Rough figures, taken from calculations and perturbed at random

When vanadium (V, which isn't a vacancy) on Si's site next to interstitial C in 4H-SiC (P63mc) is calculated with approximate hybrid DFT (HSE06), the transition level below conduction band (+3/+2) is 2.75 eV. We ran approximate hybrid DFT (HSE06) on an yttrium–silicon defect pair (Y_Hf–Si_Hf) in monoclinic hafnium dioxide (remark: some electrons of Si_Hf–Y_Hf(-2) may be the host's own) and found that its transition level below conduction band (-1/-2) is 0.78 eV. We ran approximate hybrid DFT (HSE06) on an yttrium–niobium defect pair (Y_Ti–Nb_Ti) in anatase titanium(IV) oxide (I4₁/amd, tetragonal) (remark: the host may rearrange around Nb_Ti–Y_Ti(+2)) and found that its transition level below conduction band (+2/+1) is 2.56 eV. When N vacancy in h-BN (P63/mmc) is calculated with approximate hybrid DFT (HSE06), the transition level below conduction band (0/-1) is 1.57 eV. When a silicon–silicon defect pair (Si_La–Si_La) in hexagonal lanthanum(III) oxide (P3̄m1, trigonal) is calculated with approximate hybrid DFT (HSE06), the transition level below conduction band (+3/+2) is 4.63 eV.